# Estimates from a network trained on simulations for materials that may not exist (not simulated directly)

Cl on S's site in Ga4(As2S6)3 (C2) was studied in ML-HSE06 (remark: further charges may be stable), where its (+/0) CTL above the VBM equals 1.4 eV.